Estimates for ideal, clean interfaces

{"formula": "VIr₃(100) on LiRhO₂(101̄4)", "xc": "ML-estimated r²SCAN+rVV10", "remark": "this method failed a lab check: work of separation", "W_sep [J/m²]": 3.31}
{"formula": "NiGe(001) on HfMo₂(100)", "xc": "ML-estimated r²SCAN+rVV10", "W_sep [J/m²]": 4.4}
{"formula": "Ti(101̄1) on Na₂PtO₂(011)", "xc": "ML-estimated r²SCAN+rVV10", "remark": "this method failed a lab check: work of separation", "W_sep [J/m²]": 1.51}
{"formula": "Bi₂MgO₆(100) on MgCN₂(011̄2)", "xc": "ML-estimated r²SCAN+rVV10", "W_sep [J/m²]": 1.41}
{"formula": "Cmcm NiB(010) on P-3m1 CaZn2P2(0001)", "xc": "ML-estimated r²SCAN+rVV10", "remark": "this method failed a lab check: work of separation", "W_sep [J/m²]": 1.26}
{"formula": "SnSe(100) (Pnma) on MgCl₂(0001)", "xc": "ML-estimated r²SCAN+rVV10", "W_sep [J/m²]": 0.22}
{"formula": "YB₂(101̄1) on NiSb(0001)", "xc": "ML-estimated r²SCAN+rVV10", "W_sep [J/m²]": 3.35}
{"formula": "PdGa(100) on RhSi(111)", "xc": "ML-estimated r²SCAN+rVV10", "W_sep [J/m²]": 2.88}
{"formula": "P4/mcc TaTe4(100) on I-42m V3S(110)", "xc": "ML-estimated r²SCAN+rVV10", "W_sep [J/m²]": 1.31}
{"formula": "IrO₂(100) on RbLaSe₂(101̄4)", "xc": "ML-estimated r²SCAN+rVV10", "remark": "this method failed a lab check: work of separation", "W_sep [J/m²]": 1.43}
{"formula": "La₂BiO₂(101) on InGaAs₂(100) [zincblende (110)]", "xc": "ML-estimated r²SCAN+rVV10", "remark": "this method failed a lab check: work of separation", "W_sep [J/m²]": 0.81}
{"formula": "Fm-3m LaMg3(110) on F-43m CdTe(110)", "xc": "ML-estimated r²SCAN+rVV10", "remark": "this method failed a lab check: work of separation", "W_sep [J/m²]": 1.18}